IPr3S8Si2 in C2/c, no. 15 / ML-DFT-r2SCAN / static k value: 13.7
TiNb3S6 (titanium niobium sulfide) in P6322, no. 182 / ML-r²SCAN+rVV10 / shear modulus: 74 GPa
Mg30AlVO32 (magnesium aluminum vanadium oxide) in P4/mmm, no. 123 / ML-r²SCAN+U / estimated band gap Eg: 0.64 eV
Mg-Ir-Al compound MgIrAl3 in Pnma, no. 62 / ML-DFT-r2SCAN / formation energy from the elements: -0.52 eV/atom